About these data: all values are estimated by a machine-learned model of the named method and are neither calculated nor measured. Some random noise has been added.

With ML-predicted r2SCAN+rVV10, the work of separation (relaxed, with the impurity staying on whichever surface gives the lower energy) for Sn(100) bonded to YB₆(111) (calcium hexaboride type) with 3.5 atoms of H per square nanometre in between (remark: this method has passed no lab check, and failed one on pairs that react) is 0.81 J/m2.
If you need the work of separation after relaxation for TiC(110) (rock salt type) covered first with 7.6 S atoms per square nanometre and then with Ba(110) (remark: this method has passed no lab check, and failed one on pairs that react), ML-predicted r2SCAN+rVV10 gives 0.9 J/m2.
For In(101) in contact with VN(001) (rock salt type) across an interface containing an amount of Al equivalent to 0.43 ML (remark: this method has passed no lab check, and failed one on pairs that react), the relaxed work of separation (cost per unit area of detaching the film, with the impurity on the more favourable face) at the ML-predicted r2SCAN+rVV10 level of theory is 1.4 J/m2.
Q: What is the ML-predicted r2SCAN+rVV10 relaxed work of separation (impurity left on the energetically preferred surface) for Co(0001) on ZrO₂(001) (baddeleyite structure) with Cl at 0.20 monolayer coverage between them (remark: this method failed a lab check: a work of adhesion's change between two substrates)? A: about 0.60 J/m2.
The short answer is that the ML-predicted r2SCAN+rVV10 work of separation after relaxation for the AgMg(110)/LaScO₃(100) (orthorhombic perovskite type) boundary decorated with an amount of H equivalent to 1/2 ML (remark: this method failed a lab check: a work of adhesion's change between two substrates) is 1.2 J/m2.
What does ML-predicted r2SCAN+rVV10 give for the work of separation (relaxed separated slabs minus the joined interface, per unit area, with the impurity on its preferred side) of the Pt(111)/O-terminated PtCoO₂(0001) (delafossite type) interface after the addition of P at a coverage of 0.57 ML (remark: this method has passed no lab check, and failed one on pairs that react)? about 1.6 J/m2.
The predicted relaxed separation energy per unit area for a film of Sb(0001) on La₂O₃(0001) (A-type sesquioxide type) with C at a coverage of 1.00 ML at the interface (remark: not checked against measurements), using ML-predicted r²SCAN, is 0.00 J/m2.
If you need the work of separation after relaxation for BaO-terminated BaZrO₃(001) (cubic perovskite type) coated with Sr(001), with an amount of H equivalent to 0.50 ML at the boundary (remark: not checked against measurements), ML-predicted r²SCAN gives 0.7 J/m2.
Based on ML-predicted r2SCAN+rVV10, the separation energy per unit area (after relaxation, impurity kept on the side that minimizes the energy) for Al(111) on Al-terminated AlB₂(0001) (aluminium diboride type) with 1.3e15 atoms/cm² of Cl trapped beneath the film (remark: this method has passed no lab check, and failed one on pairs that react) is estimated at 0.4 J/m2.
Entry for CuZn(110) on La₂O₃(0001) (A-type sesquioxide type) with 0.38 ML of O where the two meet (remark: not checked against measurements): ML-predicted r²SCAN relaxed work of separation = about 1.2 J/m2.
Estimated relaxed interfacial work of separation for Sb(0001)/Ta₂C(01-11) (anti-CdI2 type) with Cl at an areal density of 8.2 nm^-2 between film and substrate (remark: not checked against measurements) (ML-predicted r²SCAN): about 0.0 J/m2.
Turning to Ir(001) deposited over S at a dose of 8.8e14 cm^-2 on IrO₂(110) (rutile type) (remark: not checked against measurements), the ML-predicted r²SCAN relaxed work of separation amounts to about 0.3 J/m2.
The table lists the ML-predicted r2SCAN+rVV10 work of separation for an overlayer of Cu(111) on Pd₂Si(10-11) (Fe2P type) with 9.4 atoms/nm² of Al at the buried interface (remark: this method has passed no lab check, and failed one on pairs that react) as 3.0 J/m2.
In ML-predicted r2SCAN+rVV10, the relaxed work of separation associated with WSi-terminated W₅Si₃(110) (W5Si3 type) covered first with an amount of Ti equivalent to 1.14 ML and then with Ga(010) (remark: this method has passed no lab check, and failed one on pairs that react) is 4.05 J/m2.
ML-predicted r2SCAN+rVV10 | Ti(0001) deposited over 0.45 ML of B on WC-terminated W₂C(110) (ζ-Fe2N type) (remark: this method has passed no lab check, and failed one on pairs that react) | separation energy per unit area (after relaxation, impurity kept on the side that minimizes the energy) | 5.26 J/m2
Density functional theory with ML-predicted r²SCAN puts the work of separation after relaxation for an interface holding C impurities at 1.2e15 cm⁻² between K(110) and TaN(110) (rock salt structure) (remark: not checked against measurements) at 1.4 J/m2.
We report the ML-predicted r²SCAN relaxed adhesion energy (work per area to split the interface, minimized over which surface keeps the impurity) for the RuAl(110)/WC-terminated W₂C(110) (ζ-Fe2N type) interface with 11.3 C atoms per square nanometre (remark: not checked against measurements) as about 3.2 J/m2.
Density functional theory with ML-predicted r²SCAN puts the work of separation after relaxation for the In(101)/NiSi₂(110) (fluorite type) boundary decorated with 5.9e14 Cl atoms per square centimetre (remark: not checked against measurements) at 0.6 J/m2.
